Estimated by a model fitted to DFT

| Compound | Functional | Work of interfacial separation [J/m²] |
|---|---|---|
| YPt2(111)/Tm(0001) | estimated r2SCAN+rVV10 | 3.89 |